Estimates from a network trained on simulations:

ML-r2SCAN run on C4 Hf3 Mo9 Sb8 in R3̄m finished: shear modulus μ = 41.3 GPa
ML-r2SCAN run on Li3 Mg3 O17 Pt2 Sb1 Sr6 in P1̄ finished: CBM effective mass = 2.9 m0
ML-r2SCAN run on Au2 Cu1 Zr1 in P4/mmm finished: compression modulus = 150 GPa
ML-r²SCAN with HSE06 band edges run on PtAl2 on Si(110) (remark: this method failed a lab check) finished: electron injection barrier = 0.69 eV